Machine-learning estimates, not calculations

formula  symmetry  case  functional  remark  result
diamond cubic Si  Fd-3m  interstitial Cu next to interstitial Ni  estimated HSE06  -  complex binding energy for Cu_{i}⁰ + Ni_{i}⁰ ⇌ (Cu_{i}-Ni_{i})⁰ (> 0 is attractive) 0.18 eV
HfO2  Pca21  B on Hf's site next to Mg on Hf's site  surrogate HSE06  shallow levels aren't counted  (1-/3-) defect level above the top of the valence band 1.86 eV
theta-alumina  No. 12  N-for-O substitution complexed with interstitial Cr  surrogate HSE06  -  complex binding energy for N_{O}⁰ + Cr_{i}²⁺ ⇌ (N_{O}-Cr_{i})²⁺ (> 0 is attractive) 1.65 eV
monoclinic zirconia  No. 14  Nb-for-Zr substitution complexed with interstitial Li  surrogate HSE06  shallow levels aren't counted  (2+/1+) defect level above the top of the valence band 3.57 eV
4H-silicon carbide  No. 186  Fe-for-C substitution complexed with interstitial Cl  ML-estimated HSE06  -  complex binding energy for Fe_{C}¹⁺ + Cl_{i}¹⁺ ⇌ (Fe_{C}-Cl_{i})²⁺ (> 0 is attractive) 0.44 eV
β-Ga2O3  C2/m  Si on O's site next to interstitial H  surrogate HSE06  -  complex binding energy for Si_{O}²⁺ + H_{i}¹⁺ ⇌ (Si_{O}-H_{i})³⁺ (> 0 is attractive) -0.12 eV